Estimates for ideal, clean interfaces

formula & theory & remark & work of separation [J/m²] \\
\hline
Fd-3m SrPd2(100) on Pnnm CrB4(101) & ML-r2SCAN+rVV10 & - & 3 \\
P6$_3$/mmc Be (10$\bar{1}$0) on a P2$_1$3 RuGe (100) substrate & ML-r2SCAN+rVV10 & this method failed a lab check: work of separation & 3.6 \\
Ima2 Sr$_2$In$_2$O$_5$ (100) on a P6$_3$/mmc AgCoO$_2$ (10$\bar{1}$0) substrate & ML-r2SCAN+rVV10 & - & 1.3 \\
Fd-3m LaPt2(111) on Pcca BiGaO3(010) & ML-r2SCAN+rVV10 & this method failed a lab check: work of separation & 3.2 \\
Pm$\bar{3}$m TbZn (111) on a Pm$\bar{3}$m ScAl$_3$ (111) substrate & ML-r2SCAN+rVV10 & - & 2.3 \\
P6/mmm HfB$_2$ (11$\bar{2}$0) on a Pm$\bar{3}$m K$_3$AuO (100) substrate & ML-r2SCAN+rVV10 & this method failed a lab check: work of separation & 1.1 \\
Pm$\bar{3}$n Nb$_3$Sn (110) on a Pm$\bar{3}$m TiRe (110) substrate & ML-r2SCAN+rVV10 & - & 5.3 \\
Pm$\bar{3}$m PrMg (110) on an I4/mcm Ta$_2$B (001) substrate & ML-r2SCAN+rVV10 & - & 2.9 \\
P$\bar{3}$m1 CaI$_2$ (0001) on a Fm$\bar{3}$m BaO (100) substrate & ML-r2SCAN+rVV10 & - & 0.2 \\
Pnma SrRuO$_3$ (010) on a Fm$\bar{3}$m HoS (100) substrate & ML-r2SCAN+rVV10 & - & 4.4 \\
Pnma Ir$_3$Si$_4$ (100) on a P4/mmm MnPt (110) substrate & ML-r2SCAN+rVV10 & - & 3.5 \\
I4/mcm KInTe$_2$ (100) on an I4/mmm Ba$_4$As$_2$O (110) substrate & ML-r2SCAN+rVV10 & - & 0.4 \\